Estimates, from a fitted model

ML-estimated Young's modulus [GPa]:
Hf₀.₀₂₇Ta₀.₂₂Ti₀.₅₁₃V₀.₂₄C (Fm3̄m, cubic) = 480
Ti₀.₁₀₈Mn₀.₄₃₂Ta₀.₂₂V₀.₂₄C = 380
Ti₀.₅₉Zr₀.₄₁B₂ = 551
molybdenum trisulfide = 57
Ge₀.₃Sn₀.₇N₀.₉₈ = 160
CrN0.776Ni0.194 (Fm-3m) = 310
Hf₀.₁₂Nb₀.₈₈B₂ = 533
HfNbTaPtVC5 = 340
DyMnB₄ = 410
Al₄Fe₅Sn = 210
CaSm2Sn2 = 79
Pt₅.₈₁Rh₀.₁₉ = 170
Al5Cu4Ge = 140
Cr₀.₉Fe₀.₁ = 280
Ta0.459Mo0.081Fe0.37Al0.09 = 260
Ga₃LuO₆ = 210